Compound	Space group	Method	Electron Fröhlich coupling constant
Al<sub>4</sub>CO<sub>4</sub>	Cmc2<sub>1</sub>, No. 36	ML-r2SCAN meta-GGA	1.22